Estimated by a model fitted to DFT

crystal  symmetry  system  theory  result
HfO2  -  +2 state of interstitial Fe atoms, monoclinic  surrogate r2SCAN  hopping barrier for long-range diffusion 3.41 eV
rhombohedral YOF  -  Mn in interstitial configuration in the +2 charge state  surrogate r2SCAN  kinetic barrier to long-range diffusion 2.07 eV
SiC  F-43m  migration of interstitial P, 3C, charge -1  surrogate r2SCAN  energy barrier for diffusion (excluding formation) 1.61 eV
ZrO2  -  Ti atom at an interstitial site with charge 0, monoclinic  estimated r2SCAN  migration barrier 2.57 eV
TiO2  I41/amd  Be substituting Ti and migrating via a Ti vacancy with charge -6, anatase  ML-predicted HSE06  diffusion barrier 1.91 eV
AlAs  F-43m  Co migration by the interstitial mechanism, zinc-blende, charge +1  ML-r2SCAN  hopping barrier for long-range diffusion 0.63 eV